Predictions of a model fitted to DFT for possibly hypothetical materials:

Calculations on Zr₂NaN₃ (space group Immm, #71) with ML-r2SCAN yield a conduction-band density-of-states effective mass of 0.9 m₀. Calculations on HfY₂CaO₆ (space group R3, #146) with ML-r2SCAN yield a Debye temperature from the mean phonon frequency of 620 K. Calculations on Va_Cd in Cd₇HgTe₈ (space group F-43m, #216) (at the defect's most favorable μ limit) with ML-r²SCAN+rVV10 with HSE06 band edges (remark: further charges may be stable) yield a defect formation energy at the valence band maximum (q = 0) of 1.8 eV. Calculations on Mo₃RhBa₃Si₂ (space group P3m1, #156) with ML-r2SCAN yield a universal anisotropy index A^U of 5.